Surrogate-model predictions

We ran ML-predicted HSE06 hybrid DFT on the (Ta(Hf) + Sc(Hf)) complex in o-hafnium(IV) oxide (space group Pca21) and found that its binding energy of the complex (Fermi level in the middle of the gap, positive means attraction) is 0.26 eV.
We ran ML-predicted HSE06 hybrid DFT on interstitial Cu next to interstitial K in alpha-quartz SiO2 (space group P3221) and found that its binding energy of the complex (neutral defects, positive means attraction) is 4.17 eV.